Approximate values: calculated results with some random noise added.

If approximate HSE06 is used for the Li_i–Ca_Ga complex in GaN, the resulting E_bind for neutral defects (energy cost of separating the pair) is 2.8 eV.
With approximate HSE06, the charge-state transition level (2+/+) under the CBM for the V_Al–Cl_O complex in α-Al2O3 (R-3c) (remark: Cl_O–v_Al(+2) can rearrange into a lower defect; Cl_O–v_Al can rearrange into a lower defect) is 7.47 eV.
The short answer is that the approximate dielectric-dependent hybrid with spin–orbit coupling band offset VBM(SrHfO3) − VBM(PbHfO3) for the SrHfO3/PbHfO3 heterojunction, (001) orientation, at the in-plane lattice constant of LaInO3 is -1.26 eV.
For the interface of GaP on Si(001), approximate r2SCAN gives the band offset CBM(GaP) − CBM(Si) as about 0.26 eV.
If approximate HSE06 with spin–orbit coupling is used for substitutional Al on Si site 2 (2 Ti and 2 Si neighbors) in layer 1 of the a-Ti0.50Si0.50/Si interface (sample 10), the resulting E_seg relative to the bulk is -1.53 eV.
Note that the approximate r²SCAN+rVV10 with HSE06 band edges band offset VBM(BN) − VBM(BaPdS2) for hexagonal BN(0001) grown on orthorhombic BaPdS2(010) is -2.1 eV.
Question: For monoclinic As2Se3(010) with a cubic BAs(110) overlayer, what is the ideal work of separation (W_sep) in approximate r²SCAN+rVV10? Answer: about 0.00 J/m^2.
If you need the E_bind for neutral defects (energy cost of separating the pair) for the Mg_Hf–Mg_Hf complex in ordered Hf0.5Zr0.5O2 (Pc, ordered alloy phase) (remark: the host may rearrange around Mg_Hf–Mg_Hf(0); the host may rearrange around Mg_Hf(0)), approximate HSE06 gives 1.98 eV.
The approximate HSE06 data give the charge-state transition level (2-/3-) referenced to the VBM for V_Si in beta-Si3N4 (remark: v_Si can rearrange into a lower defect) as 3.40 eV.
The approximate r2SCAN result for the 3D migration barrier of nickel-vacancy-assisted migration of nickel-site silver in NiSi (Pnma, orthorhombic) is about 2.49 eV.
The predicted E_bind for (Al_Sn-In_Sn)′′ from Al_Sn′ + In_Sn′ (energy cost of separating the pair) for the In_Sn–Al_Sn complex in rutile SnO2 (P4_2/mnm), using approximate r2SCAN, is about -0.60 eV.
At the approximate r²SCAN+rVV10 with HSE06 band edges level, the band offset CBM(PtSeS) − CBM(Mo0.75W0.25S2) for a vertical PtSeS/Mo0.75W0.25S2 heterostructure of monolayers is about -0.79 eV.
As for a Σ11(113) grain boundary in Mo with C at interstitial site 1, S at interstitial site 3 and a vacancy at the most open host site, the segregation energy normalized by the number of defects with approximate r2SCAN comes out at -1.1 eV.
We consider substitutional Al on Si site 3 of plane 5, with 4 Si nearest neighbors, in wide sample 3 of an amorphous Ti0.50Si0.50 contact to Si, for which the approximate HSE06 (VASP, unrelaxed) E_seg relative to the bulk is -0.7 eV.
Approximate HSE06 | the O_i–C_Si complex in alpha-quartz SiO2 | E_bind for (C_Si-O_i)^• from C_Si^× + O_i^• (energy cost of separating the pair) | about 1.73 eV
